Every entry in this file is a machine-learned estimate of what the listed functional would return, not a calculated or measured result. Some random noise has been added.

For the stepwise interstitial binding energy of silicon containing an extra F atom between lattice sites attached to the ZnV complex (remark: all defects neutral), ML-predicted HSE06 yields 2.85 eV.
For reference, the ML-predicted HSE06 defect-pair binding energy (all species neutral, positive for attraction) for one vanadium atom in place of a host Ge atom and a single Ga atom replacing Ge side by side in germanium is 0.20 eV.
If you need the binding energy (neutral pair relative to its separate neutral parts, positive if bound) for S on the Si sublattice and a single Si vacancy side by side in SiGe, ML-predicted HSE06 gives 2.28 eV.
As for a substitutional Ni atom adjacent to the Cl_i defect in germanium, the pair dissociation energy (energy needed to split the neutral pair into isolated neutral defects) with ML-predicted HSE06 comes out at 1.3 eV.
Note that the ML-predicted HSE06 sequential binding energy (energy with which the preformed neutral cluster holds one further neutral interstitial) for interstitial Mn held at the vacancy-dopant cluster Se4V in germanium is 1.39 eV.
Next is a cluster of one P and three Zn substituted next to a vacancy in Ge (remark: all defects neutral), where ML-predicted HSE06 puts the total binding energy at 4.5 eV.
ML-predicted HSE06 neutral binding energy (referenced to the two isolated neutral defects, positive if pairing is favoured) for a vacancy as a nearest neighbour of Br at a site normally held by Ge in germanium: 2.52 eV.
What does ML-predicted HSE06 give for the stepwise interstitial binding energy of an interstitial Ru atom attached to the vacancy-dopant cluster ZnV in silicon (remark: all defects neutral)? 3.6 eV.
For Nb substituting for Si immediately neighbouring the Ta_i defect in Si, the ML-predicted HSE06 binding energy (energy released when two neutral defects form a neutral pair) is 1.7 eV.
For the Cd_Ge substitutional defect with substitutional Br on the Ge site as its nearest neighbour in SiGe, ordered as zinc blende (the real alloy is random) (remark: all defects neutral), the ML-predicted HSE06 pair binding energy is about 1.7 eV.
Applied to a complex of one Zr atom in an interstitial position and Hf on the Si sublattice at nearest-neighbour separation in SiGe (F-43m), ML-predicted HSE06 gives the association energy (energy released on pairing, with all species neutral) as about 1.09 eV.
Our ML-predicted HSE06 estimate of the pair binding energy for the 1NN complex of Nb on a host lattice site with substitutional W in Ge (remark: all defects neutral) is 1.6 eV.
The short answer is that the ML-predicted HSE06 defect-pair binding energy for an interstitial Li atom in the first coordination shell of one Ta atom in an interstitial position in Si (Fd-3m) (remark: all defects neutral) is 1.1 eV.
For the S-on-Si substitution and Fe occupying one Ge site on neighbouring sites in SiGe, ordered as zinc blende (the real alloy is random), ML-predicted HSE06 gives the neutral complex binding energy as 2.2 eV.
